an ML model of the study of a defect (r2SCAN, against HSE06's band edges) predicts that substitutional P on the Cr site in TiCrAgS4 (space group P2) (remark: further charges may be stable) has a defect formation energy at mid-gap under the most favorable growth conditions of 0.99 eV.
ML-r2SCAN with HSE06 band edges gives substitutional Sc on the Sr site in Sr4Ba3O7 (space group Immm) (Δμ at the growth limit of lowest defect ΔHf) (remark: further charges may be stable) an E_form (EF at midgap) of -0.54 eV.